| crystal | space group | system | functional | remark | result |
|---|---|---|---|---|---|
| AlAsPd6S5O5 | P-3m1 | (01-11) surface | ML-r2SCAN+rVV10 | - | E$_{surf}$ 0.80 J/m2 |
| Cu$_2$S(100) on top of MgMoO$_4$(110) | - | - | ML-r2SCAN+rVV10 with HSE06 band edges | - | valence band step from MgMoO$_4$ to Cu$_2$S 2.92 eV |
| ordered CdTe$_{0.25}$S$_{0.75}$ | P-43m, cubic | cadmium vacancy migration, ion charge: 2, path: the easiest | ML-r2SCAN+rVV10 on a learned potential's paths | - | migration barrier 0.74 eV |
| CrTiVO$_6$ | Pc, monoclinic | V–Ti antisite pair, charge: 0 | ML-DFT (r2SCAN) | - | site-exchange energy for two neighboring atoms 0.13 eV |
| Cr$_2$O$_3$(10-11)/monoclinic P$_2$O$_5$(001) junction, fit 2 | - | - | ML-r2SCAN+rVV10 | this method failed a lab check | work of separation per unit area 1.36 J/m2 |
| Ba$_2$Zn$_5$Sn$_2$O$_8$F$_6$ | P-3m1, trigonal | at 300 K | ML-DFT (r2SCAN) | - | lattice thermal conductivity κ$_l$ in the absence of isotopic disorder 2.57 W m-1 K-1 |
| W/GaSb(110) Schottky junction | - | - | ML-DFT (r2SCAN) | - | specific interfacial energy 1.79 J/m2 |
| LaZn/AlGaN$_2$(10-10) Schottky junction | - | - | ML-DFT (r2SCAN) | - | specific interfacial energy -0.23 J/m2 |